Compound, Symmetry, Theory, Magnetisation μ0M [T]
monoclinic Mn3SiO8, C2/m, ML-HSE06, 0.003
hexagonal intermetallic YZr2Mn, P63/mmc, ML-r²SCAN, 0.009
Na2Np2VSe6, C2/m, ML-r2SCAN+rVV10, 0.352
Ca4Sc4MnGeTe6, Pmn21, ML-r²SCAN, 0.006
orthorhombic intermetallic CoRhIn, Pnma, ML-r²SCAN, 0.509
triclinic BaCuFeO3 (barium copper iron oxide), P1, ML-r2SCAN+U, 0.002
Tl3Cr2PSe6, C2/m, ML-r2SCAN+rVV10, 0.214
monoclinic NbFeMnAs (niobium iron manganese arsenide), P21, ML-r2SCAN+rVV10, 0.020
Ra3Co2WO9, P1, ML-r2SCAN+U, 0.008
orthorhombic V2CrMnNiAlB4, Pmm2, ML-r²SCAN, 0.005
tetragonal Sr2Ag2NiO2Se2, I4/mmm, ML-r2SCAN+rVV10, 0.001
orthorhombic Lu6U4Ti3O21 (lutetium uranium titanium oxide), P212121, ML-r2SCAN+U, 0.206
cubic Cu3MoO6 (copper molybdenum oxide), Ia-3, ML-r2SCAN+U, 0.005
orthorhombic Li4U3O10 (lithium uranium oxide), Cmmm, ML-r2SCAN+U, 0.030
cubic Li12Fe16SiO32, P-43m, ML-r2SCAN+U, 0.335
trigonal CsAgMoI6 (cesium silver molybdenum iodide), P312, ML-r2SCAN+U+rVV10, 0.054